Output of a DFT surrogate for possibly hypothetical materials:

Calculations on amorphous Zr₀.₆₃K₀.₁₆Si₀.₂₁ with ML-DFT-r2SCAN (remark: a learned potential made the glass) yield an E_form of -0.17 eV/atom.

With ML-DFT-r2SCAN, we obtain for Ir3Ni on amorphous ZrO2 (remark: a learned potential made the glass; this method failed a lab check) an effective work function (EWF) of 4.76 eV.